# Output of a DFT surrogate

formula; symmetry; method; density [g/cm³]
orthorhombic BiTl₂Ni; Cmcm; ML-r²SCAN+rVV10; 11.4
orthorhombic SrNiGePt; Pmma; ML-DFT-r2SCAN; 8.53
orthorhombic Nb₂Ti₃B₆; Cmmm; ML-DFT-r2SCAN; 5.72
triclinic Y₄Pb₃O₁₂; P1̄; ML-DFT-r2SCAN; 7.41